Estimates, from a fitted model

For each compound: ML-estimated Debye temperature θ_D [kelvin]; ML-estimated thermal conductivity [W/(m K)]
Hf-Ga-Pd compound HfGaPd2: 188 8.2
IrFeVTiZr (Im-3m): 348 16.7
Eu2Ir2S7: 265 4.34
nickel molybdenum arsenide NiMoAs (Pnma): 371 5.8
Mn3SbRh: 299 8.5
nickel indium sulfide NiInS: 299 12.3
Mn-Ru compound MnRu2: 427 27.0
Co-Ta-Sc-Bi compound Co2TaScBi2: 303 5.8
CsBa2SnS3.6O0.4Cl: 187 0.62
Hf-Ag-V compound HfAgV4: 305 14.3
Zr2Sb4Pd4Ti: 275 2.82
PrRhAu2: 192 24.7
BaXe2: 89.1 3.52
ScPd2In: 269 25.0
Ir0.9Bi0.042Sb0.798Se (P213): 301 6.3
Rh-Zr compound Rh2Zr: 330 12.5
zirconium iron arsenide ZrFeAs: 375 5.9
Cu0.1Pt0.9: 260 63
Al-V-Au compound Al20.2V1.5Au0.5: 427 20.1
Sr2MnTe0.62W0.38O6: 414 2.04
BaGeO2: 269 1.97
Ce2Al3Rh: 268 3.29
LaNi2Ge0.94P1.06: 375 17.3
Pr0.98Sb0.7452Ta0.0648Te1.21: 219 7.1